Machine-learning estimates, not calculations

Formula, Theory, Remark, Interfacial work of separation [J/m2]
Fm-3m Th(110) on P2/c ZnWO4(010), surrogate r2SCAN+rVV10, this method failed a lab check: work of separation, 1.84
Ama2 Sr2GeSe4(010) on P2/c InTaO4(110), surrogate r2SCAN+rVV10, -, 1.02